Surrogate-model predictions

theta-Al2O3, Si_Al-W_Al complex by estimated HSE06 => fixed-charge binding energy (q = -2) 0.67 eV
HfO2 (Pca21), C on O's site next to Ca on Hf's site by surrogate HSE06 => fixed-charge binding energy for C_O(+3) + Ca_Hf(-2) → C_O–Ca_Hf(+1) 1.69 eV
4H-SiC, F on C's site next to Ga on C's site by ML-estimated HSE06 => binding energy associated with F_C(0) + Ga_C(-1) → F_C–Ga_C(-1) 1.35 eV
Hf0.5Zr0.5O2 in hafnia's polar orthorhombic form, with Hf and Zr in alternate (001) planes, Hf at an O site beside Al on the Zr site by ML-estimated HSE06 => stabilization energy of the pair in Al_Zr(-1) + Hf_O(0) → Al_Zr–Hf_O(-1) 1.26 eV